Neural-network predictions for real and hypothetical materials (not calculations).

GaFe4P13 (gallium iron phosphide) (#204), neutral Ga-site vacancy (V_Ga), Ga-rich chemical potentials / ML-DFT-r2SCAN / formation energy: 1.41 eV
intermetallic Rh3Zn (#199) / ML-PBEsol + spin-orbit coupling / resistivity at 300 K: 53 μΩ cm
intermetallic BaFe2Ni3 (#51) / ML-DFT-r2SCAN / shear modulus: 34.3 GPa
arsenic-tellurium-selenium-sulfur glass (40 at.% As, 21 at.% Te, 16 at.% Se and 23 at.% S) / ML-r2SCAN+rVV10 (remark: a learned potential made the glass) / Young's modulus: 16.6 GPa
BF6LiPd (#1) / ML-DFT-r2SCAN / electronic permittivity: 2.35
SnTe (tin telluride) (#62), Te vacancy diffusion, ion charge: -2, path: the easiest / ML-r2SCAN+rVV10 on a learned potential's paths / migration barrier: 0.50 eV
(100)-oriented BCrO4Sn surface (#62) / ML-RPBE / adsorption energy of N by RPBE: 1.90 eV
Bi2FeScSe6 (R3) / ML-DFT-HSE06 / predicted band gap: 1.14 eV
(11-20)-oriented AgInMgS4Zn surface (#143) / ML-DFT-r2SCAN / surface energy: 0.50 J/m2
amorphous Si48Fe27Mg20Ta5 oxide / an ML model of a learned potential / density: 3.14 g/cm³
ScTi6GaN6 (P63mc) / ML-DFT-r2SCAN / resistivity at 300 K: 57 μΩ cm
Ti-Nb-Ta-O glass (cation ratio Ti:Nb:Ta = 62:35:3) / ML-r2SCAN+rVV10 (remark: a learned potential made the glass) / Young's modulus: 101 GPa
intermetallic Sr3Co2 (#148), pair of Co_Sr and Sr_Co antisite defects, charge: 0 / ML-DFT-r2SCAN / energy to exchange two nearby atoms: 2.77 eV
Ca4Mg6O21S14Sb10 (#44), H in an interstitial position (H_i), in the growth regime where the defect forms most readily / ML-r2SCAN with HSE06 band edges (remark: further charges may be stable) / formation energy with Fermi level in mid gap: 0.32 eV
Sr2Bi2S5 (strontium bismuth sulfide) (#164), at T = 300 K / ML-r2SCAN+rVV10 / isotopically pure lattice thermal conductivity: 2.61 W/(m K)
Nb2CS2/ZrSe2 monolayer / ML-r2SCAN+rVV10 / unrelaxed work of separation: 0.27 J/m²
body-centered cubic Nb, P as a dilute alloying solute / ML-DFT-r2SCAN / heat of solution from its element: -1.41 eV
amorphous Si73Ta27 oxynitride with 19% N / ML-DFT-r2SCAN (remark: a learned potential made the glass) / predicted gap with tail states: 2.65 eV
interface between Ca(111) and corundum-type Al2O3(01−12) / ML-r2SCAN+rVV10 (remark: this method failed a lab check) / work of separation: 1.46 J/m²
(100)-oriented CdGeLi2S4 surface (#82) / ML-r2SCAN+rVV10 / ionization potential: 6.42 eV
CrP2/GaAs(110) interface / ML-DFT-r2SCAN / interface energy: 1.37 J/m²
RbAu3S2 (rubidium gold sulfide) (#164) / ML-r2SCAN and r2SCAN+rVV10 / electronic permittivity: 5.85
LaGd2AgO5 (lanthanum gadolinium silver oxide) (#160) / ML-DFT-r2SCAN / hole mass: 3.6 m_e
Hf2Mn3Fe7As12 (hafnium manganese iron arsenide) (#164) / ML-DFT-r2SCAN / predicted band gap: 0.00 eV
HfTaSb (hafnium tantalum antimonide) (#139), (103)-oriented surface / an ML model of the study of adsorption in HSE06 (starting from r2SCAN+rVV10's structures) / adsorption energy of S by HSE06: -3.26 eV
LaPd9Ga4N (lanthanum palladium gallium nitride) (#1) / ML-DFT-r2SCAN / formation energy: -0.63 eV/atom
Ra2MnZrS6 (radium manganese zirconium sulfide) (#14) / ML-DFT-HSE06 / predicted band gap: 0.86 eV
Ac6Gd2O11 (actinium gadolinium oxide) (#164), (10-13)-oriented surface / ML-DFT-r2SCAN / ionization potential: 2.72 eV
junction between β-AlGaO3 and β-(Al0.75Ga0.25)2O3 on β-Al0.5In0.25Ga1.25O3(−201) / an ML model of a dielectric-dependent hybrid + spin-orbit coupling (remark: this method failed a lab check) / hole barrier from the first layer into the second: 0.19 eV
MgNb4Ru5 (P4/mmm), (201) surface / ML-DFT-r2SCAN / work function: 4.04 eV
Al6Ge2Mg3P12Si (#7) / ML-DFT-r2SCAN / shear modulus: 43.1 GPa
Cu2S2Se2SiZn (#5), Sc at the Cu position (Sc_Cu) / ML-r2SCAN with HSE06 band edges (remark: further charges may be stable) / transition level above valence band (+1/0): 1.54 eV